Within ML-r2SCAN meta-GGA, a RuO2/β-Ga2O3 (010) Schottky contact is found to have an interface energy of 1.35 J/m².